Neural-network predictions

ML-r²SCAN+rVV10 with HSE06 band edges gives Pt (001) on top of C (110) (diamond type) an electron barrier height of 3.99 eV.
ML-r²SCAN+rVV10 with HSE06 band edges predicts that Be (0001) on top of ZrO2 (101) (tetragonal zirconia type) has an electron barrier height of 1.59 eV.
ML-r²SCAN+rVV10 with HSE06 band edges gives RuAl(110) on BaO-ended BaZrO3(001) (cubic perovskite structure) an electron barrier height of 1.66 eV.
ML-r²SCAN+rVV10 with HSE06 band edges gives Au(111) on BaSO4(100) (baryte structure) an electron barrier height of 4.07 eV.
ML-r²SCAN+rVV10 with HSE06 band edges gives Cd (0001) on top of thortveitite-type Sc2Si2O7 (111) an electron barrier height of 1.92 eV.
ML-r²SCAN+rVV10 with HSE06 band edges predicts that Pt (001) on top of orthorhombic perovskite-type CaTiO3 (100) has an electron barrier height of 0.71 eV.
ML-r²SCAN+rVV10 with HSE06 band edges gives Ir (001) on top of BN (0001) (layered boron nitride type) an electron barrier height of 4.08 eV.
ML-r²SCAN+rVV10 with HSE06 band edges predicts that Mg (0001) on top of Si-terminated X1 oxyorthosilicate-type La2SiO5 (010) has an electron barrier height of 1.34 eV.